Machine-learning estimates, not calculations

Formula  Functional  Remark  Result
hexagonal Zr(0001)/cubic CoAl<sub>2</sub>O<sub>4</sub>(111) interface  surrogate r2SCAN+rVV10  this method failed a lab check: work of separation  interface separation energy 2.58 J/m2
hexagonal LaCu<sub>2</sub>(10-10)/cubic SrPd<sub>2</sub>(110) interface  surrogate r2SCAN+rVV10  -  interface separation energy 2.8 J/m2
orthorhombic SrGa<sub>2</sub>Te<sub>4</sub>(110)/rhombohedral KYS<sub>2</sub>(0001) interface  surrogate r2SCAN+rVV10  -  interface separation energy 0.38 J/m2
cubic CdTe(111)A/orthorhombic SrSi<sub>6</sub>N<sub>8</sub>(010) interface  surrogate r2SCAN+rVV10  -  interface separation energy 0.93 J/m2
Pt3Sn(111) on TiN(110) (rock salt structure)  surrogate r2SCAN+rVV10  this method has passed no lab check, and failed one on pairs that react  work of interfacial separation per unit area 3.19 J/m2
Fm-3m PbTe(110) on F-43m YNiSb(100)  surrogate r2SCAN+rVV10  -  interface separation energy 1.18 J/m2
tetragonal Nb<sub>3</sub>B<sub>2</sub>(111)/hexagonal Pt<sub>2</sub>Si<sub>3</sub>(0001) interface  surrogate r2SCAN+rVV10  -  interface separation energy 3.79 J/m2
Fm-3m La(100) on Fd-3m ZrMo2(110)  surrogate r2SCAN+rVV10  -  interface separation energy 2.92 J/m2
hexagonal Ti<sub>3</sub>Se<sub>4</sub>(11-20)/tetragonal HfSiS(001) interface  surrogate r2SCAN+rVV10  -  interface separation energy 0.49 J/m2
Co(0001) on W-terminated WC(0001)  surrogate r2SCAN+rVV10  this method has passed no lab check, and failed one on pairs that react  work of interfacial separation per unit area 5.42 J/m2
cubic Ge(110)/tetragonal CuAlSe<sub>2</sub>(101) interface  surrogate r2SCAN+rVV10  -  interface separation energy 1.04 J/m2
cubic AuZn(110)/hexagonal TaS<sub>2</sub>(0001) interface  surrogate r2SCAN+rVV10  -  interface separation energy 0.94 J/m2
V(110) on Li<sub>2</sub>CO<sub>3</sub>(001)  surrogate r2SCAN+rVV10  this method failed a lab check: a work of adhesion's change between two substrates  work of interfacial separation per unit area 1.18 J/m2
tetragonal AcOCl(001)/cubic RbH(100) interface  surrogate r2SCAN+rVV10  -  interface separation energy 0.2 J/m2
cubic SnTe(110)/trigonal BiPO<sub>4</sub>(10-10) interface  surrogate r2SCAN+rVV10  -  interface separation energy 0.41 J/m2
P4/mmm MnIr(110) on Pnma CaTiO3(001)  surrogate r2SCAN+rVV10  this method failed a lab check: work of separation  interface separation energy 1.67 J/m2